La2Pd5Zn in I4mm, neutral Zn vacancy, Zn-rich by ML-r2SCAN meta-GGA => formation energy 1.4 eV
ZrN in No. 187, V<sub>N</sub> migration, path: the easiest by ML-r²SCAN on a learned potential's paths => migration barrier 3.4 eV
Ba<sub>6</sub>Be<sub>7</sub>HgGe<sub>8</sub>Te<sub>10</sub> in No. 13, neutral Te monovacancy (V<sub>Te</sub>), Te-rich by ML-r2SCAN meta-GGA => formation energy 3.1 eV
tetragonal CoPt(100)/rhombohedral AlF<sub>3</sub>(01-12) interface by ML-r²SCAN+rVV10 with HSE06 band edges (remark: this method failed a lab check) => electron barrier 2.4 eV
Nb4Mo in I4/m, (312) surface by ML-r2SCAN meta-GGA => work function 3.8 eV
CuV<sub>2</sub>O<sub>6</sub> in No. 2, Cu–V antisite pair, charge: 0 by ML-r²SCAN+U => energy to exchange two nearby atoms 2.4 eV
Al<sub>3</sub>Sc(111)–Sr-terminated SrHfO<sub>3</sub>(010) interface by ML-r²SCAN+rVV10 (remark: this method failed a lab check) => work of separation 1.0 J/m²
MgFe<sub>4</sub>Co<sub>3</sub> (113) in No. 123 by ML-r2SCAN meta-GGA => surface energy 2.3 J/m²